Provenance: each value below was estimated by a machine-learned model emulating the named method, and none was calculated or measured. Some random noise has been added.

[surrogate HSE06] The pair binding energy for neutral pair from neutral constituents (positive = bound) for a gallium substitutional next to a tin substitutional in diamond-cubic Ge (Fd$\bar{3}$m) is about 0.04 eV.
Surrogate r2SCAN+rVV10 puts the relaxed interfacial work of separation for the Tl(0001)-on-CoSi(001) interface carrying 4.2 atoms/nm² of B (remark: this method has passed no lab check, and failed one on pairs that react) at 1.30 J/m2.
With the surrogate HSE06 functional, the association energy for neutral pair from neutral constituents (isolated defects minus complex) for a complex of vanadium at an interstitial site and a Ce vacancy defect in ceria (ceric oxide) (Fm-3m) works out to 7.2 eV.
Within surrogate HSE06, the E_b (neutral defects, positive if bound) for the Mn_Ge-H_Ge associate in diamond-cubic Ge (Fd3̄m) comes to about 1.2 eV.
When the interface between Cu(001) and V<sub>2</sub>O<sub>5</sub>(001) containing a sheet density of 5.7e14 S atoms per cm² (remark: not checked against measurements) is treated with surrogate r²SCAN, the work of separation after relaxation is 0.04 J/m2.
